Surrogate-model predictions

surrogate r²SCAN+rVV10 gives BaAu2P4(011) with a silicon ditelluride (0001) overlayer (remark: this method failed a lab check: work of separation) a work of separation W_sep of 0.67 J/m2.
surrogate r²SCAN+rVV10 gives P6/mmm ScB2(10-11) on Pbcn FeAl3Si2(110) a work of separation W_sep of 2.94 J/m2.
surrogate r²SCAN+rVV10 predicts that copper cadmium tin sulfide (001) with a thallium chloride (110) overlayer has a work of separation W_sep of 0.46 J/m2.
surrogate r²SCAN+rVV10 predicts that Ag3Sn(100) with a discandium carbide (0001) overlayer has a work of separation W_sep of 2.58 J/m2.
surrogate r²SCAN+rVV10 gives trigonal lanthanum oxide (0001) with a barium tritelluride (100) overlayer a work of separation W_sep of 0.4 J/m2.
surrogate r²SCAN+rVV10 gives P63/mmc Tc(10-11) on I4/mmm Bi2O2Te(103) (remark: this method failed a lab check: work of separation) a work of separation W_sep of 2.38 J/m2.
surrogate r²SCAN+rVV10 gives zirconium monotelluride (11-20) with a molybdenum(100) overlayer a work of separation W_sep of 2.98 J/m2.
surrogate r²SCAN+rVV10 gives molybdenum diboride (01-12) with a titanium nitride (100) overlayer a work of separation W_sep of 2.75 J/m2.
surrogate r²SCAN+rVV10 predicts that AuSn(0001) with a titanium digermanide (010) overlayer has a work of separation W_sep of 2.04 J/m2.
surrogate r²SCAN+rVV10 gives P3121 Se(10-10) on P-3m1 SrMg2As2(0001) a work of separation W_sep of 0.56 J/m2.
surrogate r²SCAN+rVV10 gives P63/mcm Ta5N6(0001) on P63/mmc Dy(0001) a work of separation W_sep of 3.28 J/m2.
surrogate r²SCAN+rVV10 gives V2Se9(110) with a scandium monosilicide (010) overlayer (remark: this method failed a lab check: work of separation) a work of separation W_sep of 1.88 J/m2.
surrogate r²SCAN+rVV10 predicts that iron platinum (100) with a ScRh3(100) overlayer has a work of separation W_sep of 4.96 J/m2.
surrogate r²SCAN+rVV10 predicts that RbLuO2(0001) with a bismuth dioxide (100) overlayer has a work of separation W_sep of 0.95 J/m2.
surrogate r²SCAN+rVV10 predicts that CaZn2As2(10-11) with a niobium(100) overlayer (remark: this method failed a lab check: work of separation) has a work of separation W_sep of 2.21 J/m2.
surrogate r²SCAN+rVV10 predicts that praseodymium dihydride (111) with a lutetium(0001) overlayer has a work of separation W_sep of 1.81 J/m2.